# A fitted model's guesses for known or invented materials

formula & functional & electron barrier [eV] \\
\hline
Zn (0001) coating on ZrO2-terminated cubic perovskite-type BaZrO$_3$ (001) & ML-r²SCAN+rVV10 with HSE06 band edges & 1.59 \\